Approximate values from a learned model for known or invented materials (not calculations)

At the ML-r²SCAN+rVV10 with HSE06 band edges level, LaCuO2(01-12) deposited on Cu3NbSe4(100) shows a valence band offset ΔE_v (positive if lower in Cu3NbSe4) of -0.34 eV. At the ML-r²SCAN+rVV10 with HSE06 band edges level, P4/nmm PbBrF(001) on I4/mmm SnF4(001) shows a valence band offset ΔE_v (positive if lower in SnF4) of 4.46 eV. At the ML-r²SCAN+rVV10 with HSE06 band edges level, BaTiSi3O9(0001) deposited on SrZnF4(112) shows a valence band offset ΔE_v (positive if lower in SrZnF4) of 2.22 eV. At the ML-r²SCAN+rVV10 with HSE06 band edges level, rhombohedral MoS2(0001) deposited on hexagonal CdS(11-20) shows a valence band offset ΔE_v (positive if lower in CdS) of 0.82 eV. According to ML-r²SCAN+rVV10 with HSE06 band edges, KDyS2(10-14) deposited on BaAl2Te4(100) (remark: 4f levels left out) has a valence band offset ΔE_v (positive if lower in BaAl2Te4) of -0.11 eV. At the ML-r²SCAN+rVV10 with HSE06 band edges level, LaScO3(100) deposited on InGaO3(11-20) shows a valence band offset ΔE_v (positive if lower in InGaO3) of 0.26 eV. At the ML-r²SCAN+rVV10 with HSE06 band edges level, Fm-3m CaF2(110) on P42/mnm MnF2(100) shows a valence band offset ΔE_v (positive if lower in MnF2) of -3.24 eV. According to ML-r²SCAN+rVV10 with HSE06 band edges, Si(111) deposited on SrTiO3(110) has a valence band offset ΔE_v (positive if lower in SrTiO3) of 2.77 eV. According to ML-r²SCAN+rVV10 with HSE06 band edges, ferroelectric orthorhombic HfO2(210) deposited on BiOF(001), coincidence cell 2 has a valence band offset ΔE_v (positive if lower in BiOF) of 0.48 eV. According to ML-r²SCAN+rVV10 with HSE06 band edges, GeSe(100) deposited on RuAl2(001) has a valence band offset ΔE_v (positive if lower in RuAl2) of -0.97 eV. According to ML-r²SCAN+rVV10 with HSE06 band edges, SiC(110) (F-43m) deposited on PbTe(100) has a valence band offset ΔE_v (positive if lower in PbTe) of -1.07 eV. At the ML-r²SCAN+rVV10 with HSE06 band edges level, PbS(110) deposited on Cs2PtC2(10-10) shows a valence band offset ΔE_v (positive if lower in Cs2PtC2) of -0.90 eV.